Machine-learning estimates, not calculations

α-quartz silicon dioxide in P3221, pair made of O-site C and a Si monovacancy / ML-HSE06 / binding energy (positive = bound) for C(O)•• + V(Si)× ⇌ (C(O)–V(Si))•• 10.2 eV
IGZO in P2/m, pair made of a Ga-on-Zn antisite and a H interstitial defect, an ordered alloy / ML-estimated HSE06 / binding energy (positive = bound) for Fermi energy at the conduction band edge -0.49 eV
rutile germania in P42/mnm, pair made of O-site C and a H interstitial defect / ML-estimated HSE06 / binding energy (positive = bound) for C(O)•• + H(i)• ⇌ (C(O)–H(i))••• 0.02 eV
aluminum arsenide, pair made of Al-site Zn and Al-site Zr / estimated HSE06 / binding energy (positive = bound) for Zn(Al)′ + Zr(Al)• ⇌ (Zn(Al)–Zr(Al))× 0.4 eV
β-Ga2O3 in C2/m, interstitial Cl next to interstitial Cu / surrogate HSE06 / binding energy (positive = bound) for Fermi level at the host's own trapped hole's level -0.45 eV
ordered Hf0.5Zr0.5O2 in Pc, pair made of Hf-site B and Hf-site Ge, an ordered alloy / ML-HSE06 / binding energy (positive = bound) for neutral defects 0.56 eV
m-zirconium dioxide, pair made of O-site C and a Zr monovacancy / estimated HSE06 / binding energy (positive = bound) for neutral defects 9.08 eV
β-silicon carbide, pair made of C-site B and Si-site In / ML-HSE06 / binding energy (positive = bound) for B(C)′ + In(Si)′ ⇌ (B(C)–In(Si))′′ -0.81 eV
gallium(III) nitride, pair made of a Li interstitial defect and a Ni interstitial defect / ML-estimated HSE06 / binding energy (positive = bound) for Li(i)• + Ni(i)× ⇌ (Li(i)–Ni(i))• 0.22 eV
carbon in Fd-3m, pair made of a substitutional Ge atom and a vanadium interstitial defect / ML-predicted HSE06 / binding energy (positive = bound) for Ge(C)× + vanadium(i)•• ⇌ (Ge(C)–vanadium(i))•• 0.26 eV
gallium(III) arsenide, pair made of Ga-site Fe and As-site N / surrogate HSE06 / binding energy (positive = bound) for Fe(Ga)× + N(As)× ⇌ (Fe(Ga)–N(As))× 0.24 eV
zinc blende Si0.5Ge0.5, pair made of Ge-site Nb and a Cr interstitial defect, an ordered alloy / estimated HSE06 / binding energy (positive = bound) for Nb(Ge)× + Cr(i)× ⇌ (Nb(Ge)–Cr(i))× 0.91 eV